These calculated values have been blurred a little, so none is exact

We ran approximate HSE06 on C on O's site next to Ga on Si's site in α-quartz SiO2 (remark: C_O–Ga_Si can rearrange into a lower defect) and found that its depth of the -1/-2 level below the CBM is 1.32 eV.